Estimates from a network trained on simulations for known or invented materials (not calculations):

We ran ML-r²SCAN on PrCuIn5 (P4/mmm) and found that its interband ε2 (0.75 eV) is 56.
We ran ML-r²SCAN on intermetallic Hf6Zn5Au (Imm2, orthorhombic) and found that its states at Fermi level with spin-orbit coupling is 0.597 per eV per atom.
When intermetallic Ir2ZnIn (P4/mmm, tetragonal) is calculated with ML-r²SCAN, the interband ε2 (0.5 eV) is 20.3.
When CaAs (P-62m) is calculated with ML-r2SCAN and r2SCAN+rVV10, the highest polar longitudinal frequency is 249 cm-1.
When MnAgAuCu (P63/mmc) is calculated with ML-r²SCAN, the mean interband ε2 from 800 to 2500 nm is 34.7.
When Ca2Cu2Te3 (C2/m) (at 300 K) is calculated with ML-r²SCAN, the median lifetime (heat carriers) is 10.3 ps.
When C3NbO (Pm-3m) is calculated with ML-r²SCAN, the sunlight absorbed by an opaque piece is 53.2 %.
We ran ML-r²SCAN on intermetallic MgIrFeGa2 (Cmcm, orthorhombic) and found that its absorption of a small sphere in water (400 to 700 nm) is 15.8 μm²/μm³.
When Cs2Cu2MnCl6 (cesium copper manganese chloride) (C2/m, monoclinic) is calculated with ML-r2SCAN+U+rVV10, the Curie Weiss temperature is -3 K.
We ran ML-r²SCAN on Ac7Mg8ZrPtPb7 (P-4m2) and found that its Debye temperature is 195 K.
We ran ML-r²SCAN on CaYTi2ZnS6 (Pmma) and found that its rms Fermi velocity is 1.98 ×10⁵ m/s.
When TiCZn2 (R-3m, rhombohedral) is calculated with ML-r²SCAN, the net magnetic moment is 0.000 μB/atom.
We ran ML-r2SCAN+rVV10 on C16H15N3Se2In (P-1, triclinic) and found that its electron density of states mass is 6.7 m_e.
We ran ML-r²SCAN on the (110) face of MgAu2O4 (magnesium gold oxide) (I41/a, tetragonal) and found that its estimated gap at face is 0.60 eV.
We ran ML-r2SCAN with HSE06 band edges on a polonium atom occupying a phosphorus lattice site (Po_P) in AlSiP3 (Pnma, orthorhombic) (in the growth that favours it most) (remark: further charges may be stable) and found that its formation energy with Fermi level at valence band top (charge -1) is 3.00 eV.
We ran ML-r²SCAN on intermetallic Y4AlCr2Pd (P4/nmm, tetragonal) and found that its absorption of a small sphere in water (400 to 700 nm) is 17.9 μm²/μm³.